Estimated by a model fitted to DFT

At the ML-HSE06 level, the C_O-W_Ga complex in beta-Ga2O3 shows a binding energy (positive if they attract) (between neutral defects) of 1.54 eV.

According to estimated HSE06, the N_C-O_C pair in diamond (C) has a binding energy (positive if they attract) (between neutral defects) of 3.74 eV.